Estimated by a model fitted to DFT

{"formula": "polar orthorhombic hafnium oxide", "sg": "Pca2_1, No. 29", "case": "La–W defect pair (La_{Hf}–W_{Hf})", "xc": "ML-predicted HSE06 hybrid DFT", "binding energy of the complex for Fermi level at the host's own trapped hole's level (positive if bound) [eV]": -0.06}